Surrogate-model predictions

At the ML-estimated r2SCAN level, interstitial tungsten diffusion in ZnSe (space group F-43m) (zinc-blende, charge +6) shows a migration barrier of 2.04 eV.

According to surrogate r2SCAN, interstitial Hf carrying total charge +2 in GaSb (space group F-43m) (zinc-blende) has a migration barrier of 1.41 eV.

At the ML-estimated r2SCAN meta-GGA level, vanadium migration by the interstitial mechanism in ZrO2 (space group P42/nmc) (tetragonal, charge +3) shows a migration barrier of 2.32 eV.

According to ML-estimated HSE06, interstitially diffusing Zr carrying total charge +2 in litharge-type SnO has a migration energy of 1.25 eV.

At the estimated r2SCAN level, the -2 state of the interstitial C atom in MgO (space group Fm-3m) (rock-salt) shows a diffusion barrier of 2.16 eV.

At the ML-estimated HSE06 level, the +3 state of the W interstitial in θ-Al2O3 shows a diffusion barrier of 1.55 eV.

At the ML-predicted HSE06 level, Sc atom at an interstitial site [+1] in CaF2 (fluorite-type) shows a migration energy of 1.78 eV.

At the ML-predicted r2SCAN level, diffusing Cd interstitials in the +2 charge state in zinc-blende GaAs shows a diffusion barrier of 0.62 eV.

At the surrogate HSE06 level, vacancy-mediated Te_O (V_O partner) in charge state +2 in Y2O3 (space group Ia-3) (bixbyite) shows a kinetic barrier to long-range diffusion of 2.2 eV.

At the ML-estimated r2SCAN level, Si interstitial in charge state +4 in rhombohedral LaAlO3 shows a diffusion barrier of 2.19 eV.

According to surrogate r2SCAN, Cl in interstitial configuration in the +3 charge state in In2O3 (space group Ia-3) (bixbyite) has a migration barrier of 1.73 eV.

According to ML-predicted r2SCAN, Hf migration by the vacancy mechanism in Co (space group P63/mmc) (hcp, on Co's site, paired with a vacancy of Co) has a migration barrier of 1.05 eV.

According to ML-predicted HSE06, I_int(+1) in crystalline InGaZnO4, with Ga and Zn ordered in rows has a migration barrier of 0.78 eV.

At the ML-r2SCAN level, Co interstitial in charge state +3 in SiC (space group F-43m) (3C) shows a hopping barrier for long-range diffusion of 3.4 eV.

At the ML-predicted r2SCAN level, phosphorus migration by the vacancy mechanism in La2O3 (space group P-3m1) (hexagonal, on La's site, paired with a vacancy of La, charge -1) shows a migration energy of 2.45 eV.

According to estimated HSE06, interstitially diffusing Pd [+2] in Sc2O3 (bixbyite) has an energy barrier for diffusion (excluding formation) of 1.93 eV.

At the estimated r2SCAN level, Mo interstitial in charge state +1 in ZnS (zinc-blende) shows a kinetic barrier to long-range diffusion of 1 eV.

According to ML-estimated r2SCAN, interstitial N atoms in charge state -1 in Ga2O3 (space group C2/m) (β-phase) has a migration energy of 1.26 eV.

According to ML-HSE06, mobile interstitial O carrying total charge -2 in InP (zinc-blende) has a migration barrier of 1.82 eV.

At the surrogate r2SCAN level, W on the Zn site paired with a Zn vacancy in the -1 charge state in ZnTe (zinc-blende) shows a long-range migration barrier of 1.74 eV.

According to ML-r2SCAN, Zn_N + V_N complex in TiN (rock-salt) has a migration barrier of 3.38 eV.

According to estimated r2SCAN, C on the O site paired with a O vacancy, q = 0 in garnet Y3Al5O12 has a migration enthalpy of 1.83 eV.

At the ML-r2SCAN level, As migration by the interstitial mechanism in Cu2O (space group Pn-3m) (cuprite, charge -1) shows a migration enthalpy of 0.66 eV.

According to estimated HSE06, vacancy-assisted Te on O sites (with V_O) in the 0 charge state in SnO2 (space group P42/mnm) (rutile) has a migration barrier of 3.34 eV.